Estimates for ideal, clean interfaces

| Formula | Functional | Separation work [J/m^2] |
|---|---|---|
| Fm-3m TbTe(100) on P63/mmc Re(10-11) | surrogate r²SCAN+rVV10 | 2.41 |
| Fm-3m VH2(111) on Pm-3m Ti3InN(111) | surrogate r²SCAN+rVV10 | 3.41 |